Approximate values from a learned model for possibly hypothetical materials (not first-principles results)

ML-r2SCAN meta-GGA gives AgHgTeBr (Pna2₁, orthorhombic) a ρ of 6.7 g cm⁻³.
ML-r2SCAN meta-GGA predicts that Co₂CO₃ (Cmc2₁, orthorhombic) has a ρ of 4.5 g cm⁻³.
ML-DFT-LDA predicts that Ta2Ni (Pbcm) has a ρ of 16 g cm⁻³.
ML-r²SCAN+rVV10 predicts that CsNa₂PSe₄ (I4̄2m, tetragonal) has a ρ of 3.7 g cm⁻³.